Values estimated by a neural network for materials that may not exist

| Compound | Space group | Functional | Remark | Estimated band gap [eV] |
|---|---|---|---|---|
| Bi14CrO24 | #1 | ML-HSE06 hybrid DFT | - | 3.24 |
| potassium tetraiodozincate | #4 | ML-HSE06 hybrid DFT | - | 4.32 |
| Cu5Pb2Sn4 | P-3m1 | ML-HSE06 hybrid DFT | - | 0.00 |
| AgMg2InS4 | #8 | ML-HSE06 hybrid DFT | - | 1.61 |
| C11H17Ge3O3 | #10 | ML-HSE06 hybrid DFT | - | 4.30 |
| Tb2S3 | Pnma | ML-GW (G0W0@r2SCAN) | 4f levels left out | 1.66 |
| Sn18As2P4Se9S3 | #36 | ML-HSE06+D3 | - | 0.76 |
| Sc3Si2SbSe9 | #11 | ML-HSE06 hybrid DFT | - | 1.64 |
| MgTiSiO5 | #9 | ML-HSE06 hybrid DFT | - | 4.70 |
| Ba2RuCuC | #123 | ML-HSE06 hybrid DFT | - | 0.00 |
| K2HfSi3O9 | #15 | ML-HSE06 hybrid DFT | - | 6.71 |
| Y4Ag5Ru2 | #74 | ML-HSE06 hybrid DFT | - | 0.00 |